Approximate values from a learned model (not simulated directly)

Task: estimate the ML-r2SCAN result for Ba<sub>3</sub>Tb<sub>2</sub>O<sub>8</sub> (Cmce) (at a temperature of 300 K).
Answer: percentage of the inverse lifetime of heat-carrying phonons due to four-phonon collisions 19

Q: What does ML-r²SCAN with HSE06 band edges give for an oxygen vacancy (V<sub>O</sub>) in nickel(II) molybdate (Pnma) (in the growth regime where the defect forms most readily) (remark: further charges may be stable)?
A: The formation energy E<sub>f</sub> of the defect with charge 0 for a Fermi level at the top of the valence band is 2.5 eV.